Machine-learning estimates, not calculations

{"formula": "α-quartz SiO2", "sg": "P3221", "case": "Se on O's site next to a vacancy of Si", "xc": "surrogate HSE06", "remark": "shallow levels aren't counted", "(−2/−4) level relative to the valence band maximum [eV]": 6.92}